Estimates for ideal, clean interfaces

- rhombohedral MgTiO3(01-12) covered by tetragonal CdZnTe2(112) [zincblende (110)]: estimated r²SCAN+rVV10 work of separation 0.33 J/m²